Crystal  Method  Remark  Electron barrier from the first layer into the second [eV]
interface of InxAl1−xAs (x = 0.6875) with InxAl1−xAs (x = 0.3125), strained to In0.375Ga0.625As (110)  ML-HSE06 + spin-orbit coupling  this method failed a lab check  0.45
interface of Hg0.125Zn0.875S0.25Te0.75 with In0.3125Al0.1875Ga0.5As0.4375Sb0.5625, strained to InP (001)  ML-HSE06 + spin-orbit coupling  this method failed a lab check  -0.18
In0.25Ga0.75As0.3125Sb0.6875/In0.125Ga0.875Sb on InAs(001)  ML-HSE06 + spin-orbit coupling  this method failed a lab check  0.31
Si0.15625Ge0.84375/Ge0.9375Sn0.0625 on GaAs(001)  ML-HSE06 + spin-orbit coupling  this method failed a lab check  -0.09